Estimates, from a fitted model

# ML-estimated band gap [electron volts]; ML-estimated enthalpy of formation [eV per atom]
HfNa$_2$PbSe$_4$, 1.43, -1.21
Cr$_2$SiSe$_4$, 1.24, -0.64
CuAl$_5$Se$_8$, 2.66, -1.00
Cs$_6$Rb$_6$MgTe$_3$Se$_4$, 2.57, -1.28
Li2CdGeS0.3Se3.7, 2.25, -0.88
Rb$_{1.87}$N$_{0.13}$H$_{0.48}$TeCl$_6$, 2.60, -1.26
Ga$_2$Si$_{0.75}$Ge$_{0.25}$PbSe$_6$, 2.11, -0.63
Ca$_{0.89}$Y$_{0.11}$Te, 3.05, -1.84
CdInS$_2$Cl, 2.61, -0.94
PrGdS$_3$, 2.12, -2.35
CoO$_3$Zn$_2$, 3.00, -1.61
TiAgCu$_3$S$_4$, 1.65, -0.67
KPrC$_2$O$_6$, 5.80, -2.39
CsTi$_{0.6}$Te$_{1.4}$O$_6$, 3.06, -1.82
CuGa0.97In0.03S2, 2.41, -0.74
Zn$_{0.44}$Mg$_{0.56}$WO$_4$, 4.06, -2.40